Estimated by a model fitted to DFT

## ZnS [F-43m], Ti_i in charge state +1, zinc-blende
ML-estimated r2SCAN results
hopping barrier for long-range diffusion: 1.39 eV